Pnma SnS(100)/Pnma Ca2Si(001) interface / ML-r2SCAN+rVV10 (remark: this method failed a lab check) / work per unit area to separate the interface into two free surfaces 1.10 J/m2
Fm-3m Co2MnGa(110)/I4/mmm Pt2Si(112) interface / ML-r2SCAN+rVV10 (remark: this method failed a lab check) / work per unit area to separate the interface into two free surfaces 3.91 J/m2